{"formula": "Bi7 P1", "sg": "Cm, monoclinic", "xc": "ML-r²SCAN+rVV10", "estimated band gap including spin-orbit coupling [eV]": 0.00}